1. trigonal strontium metaantimonate (10-12)/tetragonal zinc germanium arsenide (100) interface: ML-r2SCAN+rVV10 with HSE06 band edges conduction band offset of SrSb2O6 with respect to ZnGeAs2 0.0 eV